calcium zirconium oxide (Ca₂ZrO₄) (Pbam) by ML-HSE => predicted bandgap 5.46 eV
ordered CdTe₀.₈₇₅S₀.₁₂₅ (F4̄3m), S hopping between interstitial positions, path: the easiest by ML-HSE06 on a learned potential's paths => migration barrier E_m 0.59 eV
zinc vanadium hafnium nitride (ZnV₆Hf₇N₁₄) (R3̄), (31̄2̄4) surface plane by ML-r²SCAN => E_vac − E_F 2.79 eV
intermetallic LaMg₃Ir₂ (Pbcn) by ML-r²SCAN => plasma energy ħω_p 3.06 eV
La3ZnIn11 (P4/mmm) by ML-r²SCAN => heat of formation -0.47 eV/atom
amorphous Al56Hf35Y9 oxide by ML-r2SCAN+rVV10 (remark: a learned potential made the glass) => formation energy -3.48 eV/atom
amorphous Tm0.9Ba0.1O1.05N0.26 on GaN by ML-r2SCAN with hybrid band edges (remark: a learned potential made the glass; this method failed a lab check; 4f levels left out) => ΔE_c (Tm₀.₉Ba₀.₁O₁.₀₅N₀.₂₆ relative to GaN) 1.15 eV
barium molybdenum oxide (Ba₂Mo₃O₈) (P6₃mc) by ML-HSE => heat of formation -2.31 eV/atom
Li2CuO2Cl (P-1) by ML-r²SCAN => effective mass of a hole (m*_h) 3.6 m_e
intermetallic TaCo₂ (Immm) by ML-r²SCAN (remark: without LO-TO splitting) => ω_max(Γ) 297 cm^-1
C₁₅H₁₅BrSe₂O₃ (P1̄) by ML-r2SCAN+rVV10 => effective mass of a hole (m*_h) 6.8 m_e
ordered BeTe₀.₇₅S₀.₂₅ (P4̄m2) by ML-r²SCAN => electronic part of the relative permittivity at the r²SCAN level 6.39
BaMg₃GeN₄ (I4₁/a), point defect O_N, in the growth that favours it most by ML-r2SCAN with HSE06 band edges (remark: further charges may be stable) => formation energy ΔE_f with the Fermi level at the center of the bandgap 0.74 eV
Lu₅Si₃ contact on Si(001), with Y segregation by ML-r²SCAN => specific interfacial energy 0.60 J/m^2
Sr5Co2N4 (P4/ncc), neutral N vacancy, N-rich by ML-r²SCAN => ΔE_f 2.40 eV
InAs₀.₁₈₇₅P₀.₈₁₂₅–GaAs₀.₈₇₅P₀.₁₂₅ heterointerface, pseudomorphic on InAs(001) by ML-HSE06 + spin-orbit coupling (remark: this method failed a lab check) => ΔE_c (GaAs₀.₈₇₅P₀.₁₂₅ relative to InAs₀.₁₈₇₅P₀.₈₁₂₅) -0.11 eV
rubidium palladium silicide (Rb₂Pd₃Si) (R3̄m) by ML-r2SCAN-L => predicted bandgap 0.00 eV
Fm3̄m Rb₂S(110)/P3̄m1 CaCd₂As₂(101̄1) by ML-r2SCAN+rVV10 with HSE06 band edges => ΔE_v (Rb₂S relative to CaCd₂As₂) -1.75 eV
monolayer SnS supported on Rh(111) by ML-r2SCAN+rVV10 => unrelaxed work of separation W_sep 2.05 J/m^2
amorphous Ge₀.₃Sb₀.₃₁Te₀.₂₁Se₀.₁₈ by ML-r2SCAN+D3 (remark: a learned potential made the glass) => formation energy 0.01 eV/atom
Y₂TiZn₆In₅Co₃ (I4mm) by ML-r²SCAN => shear elastic modulus 44.3 GPa
AgPd2Se4 (Fd-3m) by ML-r2SCAN+rVV10 => shear elastic modulus 14.4 GPa
AsSBr (P2₁/m), point defect S_Br by ML-HSE (remark: further charges may be stable) => (0/-) acceptor level above the valence band 0.69 eV
Au6Ga5Al (C2/m) by ML-r²SCAN => predicted bandgap 0.00 eV